Rough figures, taken from calculations and perturbed at random

We ran approximate HSE06 on the Hf vacancy (VHf) in ferroelectric orthorhombic hafnium oxide (remark: v_Hf(-4) may not be converged; v_Hf can rearrange into a lower defect) and found that its E(2-/4-) - E_VBM is 1.94 eV.